Estimates for ideal, clean interfaces

Q: What does ML-predicted r2SCAN+rVV10 give for Im-3m K(100) on P21/m HfSe3(001) (remark: this method failed a lab check: work of separation)?
A: The ideal work of separation is 1.24 J m⁻².

Task: estimate the ML-predicted r2SCAN+rVV10 result for the cubic LaRh2(100)/cubic Pt(100) interface.
Answer: ideal work of separation 4.38 J m⁻²

Q: What does ML-predicted r2SCAN+rVV10 give for the cubic VN(100)/rhombohedral Ge4As2Te7(0001) interface (remark: this method failed a lab check: work of separation)?
A: The ideal work of separation is 0.66 J m⁻².

Task: estimate the ML-predicted r2SCAN+rVV10 result for the B-terminated MgB2(10−14)–Cu3Au(111) interface (remark: this method has passed no lab check, and failed one on pairs that react).
Answer: ideal work of separation 2.46 J m⁻²

Task: estimate the ML-predicted r2SCAN+rVV10 result for the Ti-terminated Ti3AlC2(0001)–Cu(001) interface (remark: this method has passed no lab check, and failed one on pairs that react).
Answer: ideal work of separation 4.26 J m⁻²

Task: estimate the ML-predicted r2SCAN+rVV10 result for the cubic BeS(110)/monoclinic BiSe2(100) interface.
Answer: ideal work of separation 0.45 J m⁻²

Task: estimate the ML-predicted r2SCAN+rVV10 result for P31c Si3N4(10-10) on Cmc21 Ag5SbS4(010).
Answer: ideal work of separation 1.12 J m⁻²

Task: estimate the ML-predicted r2SCAN+rVV10 result for the cubic CuAu3(100)/tetragonal Hf2Si(001) interface.
Answer: ideal work of separation 4.35 J m⁻²